About these data: all values are estimated by a machine-learned model of the named method and are neither calculated nor measured. Some random noise has been added.

The short answer is that the estimated r2SCAN film-substrate work of separation (including relaxation, with the impurity remaining on the surface where it is more stable) for an overlayer of Os(0001) on delafossite-type PtCoO₂(011̄2) with a sheet density of 4.3e14 sulfur atoms per cm² at the buried interface (remark: not checked against measurements) is 0.3 J/m2.
Checked the estimated HSE06 Eb (> 0 is attractive) for neutral defects for Zn on Si's site next to interstitial Cu in zinc-blende SiGe (F-43m, an ordered alloy) and got 1.7 eV.
Q: What is the estimated HSE06 complex binding energy for neutral pair from neutral constituents (energy released on pairing) for the complex formed by a Sb dopant on an As site and a Si dopant on an Al site in AlAs? A: 0.7 eV.
The binding energy (positive if they attract) (between neutral defects) that estimated HSE06 assigns to a Ti–Te defect pair (Ti_i–Te_O) in θ-Al2O3 is -0.09 eV.
For a nearest-neighbor Na(Ge)–Cl(Ge) pair in diamond-cubic Ge (Fd-3m, no. 227), estimated HSE06 gives the pair binding energy (neutral pair from neutral constituents, positive if bound) as 2.7 eV.
Applied to substitutional phosphorus on the Si site in the interfacial region of Ag₃Sn/Si(001) (remark: an idealized interface), estimated r2SCAN gives the interface segregation energy as about -0.8 eV.
Question: For the Ta₂B (relaxed from COD 1511330)/Si(001) interface with the Au_i defect (remark: an idealized interface), what is the dopant segregation energy (best interface site relative to the semiconductor interior, negative if the interface is preferred) in estimated r2SCAN? Answer: about -2.1 eV.
In the estimated HSE06 description of the F-Co pair (FS–CoZn) in cubic ZnS, the pairing energy (neutral pair from neutral constituents, > 0 is attractive) is about 1.0 eV.
Turning to a complex of lithium at an interstitial site and tantalum at an interstitial site in Ge, the estimated HSE06 pairing energy for neutral pair from neutral constituents (positive = bound) amounts to 0.77 eV.
For the binding energy (positive if they attract) (between neutral defects) for the O–F complex (O(Ge)–F(i)) in zinc-blende Si0.5Ge0.5 (ordered alloy phase), the estimated HSE06 value is 2.4 eV.
Estimated r2SCAN puts the work of separation (relaxed separated slabs minus the joined interface, per unit area, with the impurity on its preferred side) for Sb(0001) on Mo-terminated A15-type Mo₃Si(001) with 11.6 atoms/nm² of silicon trapped beneath the film (remark: not checked against measurements) at 0.2 J/m2.
Our estimated HSE06 estimate of the pair binding energy (neutral charge states, negative if unbound) for the N_Se substitutional defect and an extra nitrogen atom on the monolayer side by side in monolayer MoSe₂ is about 1.6 eV.
At the estimated HSE06 level, the interstitial detachment energy (cost of moving the added interstitial far from the cluster, all species neutral) for diamond-cubic Ge (Fd-3m) containing an interstitial sodium atom attached to a vacancy decorated with three Sb on adjacent substitutional sites is about 1.1 eV.
Question: For the Si-Cl pair (Si_La–Cl_O) in rhombohedral AlLaO3, what is the binding energy of the complex for neutral defects (isolated defects minus complex) in estimated HSE06? Answer: 2.2 eV.
Modelling a substitutional H impurity at the P site paired with an Al interstitial in zinc-blende gallium phosphide with estimated HSE06, one finds that the complex binding energy for neutral defects (energy released on pairing) is 3.3 eV.
With estimated HSE06, the complex binding energy for neutral pair from neutral constituents (isolated defects minus complex) for a nearest-neighbor N(O)–Se(O) pair in HfZrO4 (#7, ordered mixed crystal) is 0.6 eV.
